Estimated by a model fitted to DFT

bixbyite In2O3 (Ia-3), F-on-O substitution with an interstitial Ni atom as its nearest neighbour by surrogate HSE06 (remark: shallow levels aren't counted) => thermodynamic charge transition level (+3/+2) from the valence band 1.66 eV